{"compound": "AgSrGe", "space_group": "P6̄m2", "system": "(101̄0) surface plane", "method": "ML-RPBE", "OH adsorption energy (RPBE) [eV]": -1.25}